tetragonal Y2LuO2Se2Br (I4mm), neutral Y vacancy, under yttrium-rich conditions
functional: ML-r2SCAN
defect formation enthalpy ΔHf: 9.72 eV